# Surrogate-model predictions

Calculations on Cu on Be's site in BeCu2Ge2Se5S in R3 (in the growth that favours it most) with ML-r2SCAN with HSE06 band edges (remark: further charges may be stable) yield a formation energy for EF in the middle of the band gap of 0.04 eV.